Estimates for ideal, clean interfaces

ML-estimated r²SCAN+rVV10 run on Nb2AlC(0001) (P63/mmc) grown on LaRu2(100) (Fd-3m) finished: interface separation energy = 4.2 J/m^2
ML-estimated r²SCAN+rVV10 run on PtTe2(0001) (P-3m1) grown on W(111) (Im-3m) finished: interface separation energy = 2.1 J/m^2